1. amorphous Ca45Si43Mg12 oxide: ML-r2SCAN+rVV10 (remark: a learned potential made the glass) density 2.84 g/cm³
2. In₂Fe₁₂NiIr in C2/m, #12: ML-DFT-r2SCAN shear modulus 60 GPa